Output of a DFT surrogate for real and hypothetical materials (not calculations).

Q: What does ML-r2SCAN meta-GGA give for Nb₃FeRu₂ (No. 65)?
A: The plasma frequency is 3.70 eV.

Q: What does ML-r2SCAN meta-GGA give for Cd₁₂Fe₁₀Ni₅ (No. 82)?
A: The plasma frequency is 3.80 eV.

Task: estimate the ML-r2SCAN meta-GGA result for Co₂RuAlC (No. 123).
Answer: plasma frequency 2.69 eV

Q: What does ML-r2SCAN meta-GGA give for RaY14Al25Cu9Ag7 (R3m)?
A: The plasma frequency is 2.41 eV.

Q: What does ML-r2SCAN meta-GGA give for KPt4Ge2 (P42/mnm)?
A: The plasma frequency is 3.93 eV.

Task: estimate the ML-r2SCAN meta-GGA result for Ba₂PdAu (No. 123).
Answer: plasma frequency 4.33 eV

Q: What does ML-PBEsol, from the Fermi surface give for HoCoGa (No. 62)?
A: The mean plasma frequency is 2.20 eV.

Q: What does ML-r2SCAN meta-GGA give for Sc2PtAs (P21/m)?
A: The plasma frequency is 3.22 eV.

Q: What does ML-r2SCAN, from the Fermi surface give for ScGa₄ (No. 8)?
A: The mean plasma frequency is 4.17 eV.

Task: estimate the ML-r2SCAN meta-GGA result for Ti4CNAs2 (P2/m).
Answer: plasma frequency 3.70 eV

Q: What does ML-r2SCAN meta-GGA give for BaPt₂Si₂ (No. 15)?
A: The plasma frequency is 2.65 eV.

Q: What does ML-r2SCAN meta-GGA give for Al₃V₉Rh₄ (No. 189)?
A: The plasma frequency is 2.01 eV.

Q: What does ML-r2SCAN meta-GGA give for TaSi₂N₄ (No. 55)?
A: The plasma energy in r2SCAN is 3.03 eV.

Task: estimate the ML-r2SCAN meta-GGA result for Y₃Zn₂Ga (No. 164).
Answer: plasma frequency 3.21 eV

Q: What does ML-r2SCAN+rVV10 give for TlNi₂Te₃ (No. 164)?
A: The plasma frequency is 2.67 eV.

Task: estimate the ML-r2SCAN meta-GGA result for Y₁₆Ti₈Cu₃Rh₂₁ (No. 71).
Answer: plasma frequency 2.43 eV

Q: What does ML-r2SCAN meta-GGA give for Nb12Al3Sb (Pmmm)?
A: The plasma frequency is 3.18 eV.

Task: estimate the ML-r2SCAN meta-GGA result for AgAu₃Sb₂ (No. 107).
Answer: plasma frequency 6.31 eV

Q: What does ML-r2SCAN meta-GGA give for Ba₂CaPd₃ (No. 65)?
A: The plasma frequency is 2.92 eV.

Task: estimate the ML-r2SCAN+rVV10 result for Ba₅Bi₂AsO (No. 36).
Answer: plasma frequency 1.31 eV

Q: What does ML-r2SCAN meta-GGA give for LaRh₃PSi (No. 63)?
A: The plasma frequency is 2.84 eV.

Q: What does ML-r2SCAN meta-GGA give for Mo₂Mn₂C (No. 227)?
A: The plasma frequency is 2.09 eV.

Task: estimate the ML-r2SCAN meta-GGA result for HoRhSi₃ (No. 107).
Answer: plasma frequency 4.36 eV

Task: estimate the ML-r2SCAN meta-GGA result for La₂AlZn₄Ge₃ (No. 115).
Answer: plasma frequency 3.87 eV